Surrogate-model predictions

According to ML-predicted HSE, B on Si's site next to Ca on Si's site in β-Si3N4 (space group P63/m) has a pairing energy ((B_Si-Ca_Si)^{0} from B_Si^{0} + Ca_Si^{0}, > 0 is attractive) of 1.5 eV.